Learned estimates of DFT results for materials that may not exist

[ML-r2SCAN with HSE06 band edges] Co2Si/H-terminated diamond(110) metal-semiconductor junction (remark: this method failed a lab check): Schottky barrier height for electrons = 4.91 eV
[ML-r2SCAN meta-GGA] amorphous tellurium magnesium aluminum oxide (Mg/(Te+Mg+Al) = 0.17, Al/(Te+Mg+Al) = 0.1) (remark: a learned potential made the glass): static k value = 16.8